Learned estimates of DFT results for possibly hypothetical materials

Q: What does ML-r2SCAN+rVV10 give for TaMoN (001) (P4/nmm)/Ba2NF (10-14) (R-3m)?
A: The interfacial dipole shift is 1.87 eV.

Task: estimate the ML-hybrid DFT (HSE06) result for fluorine replacing sulfur (FS) in Rb2S [Fm-3m] (remark: further charges may be stable).
Answer: (+1/0) thermodynamic transition level below the conduction band edge 0.56 eV